Estimated by a model fitted to DFT

ML-r²SCAN+rVV10 predicts that Pm-3m LuPd(110) on R-3m SrUO4(01-12) (remark: this method failed a lab check: work of separation) has a work of separation of 2.38 J/m².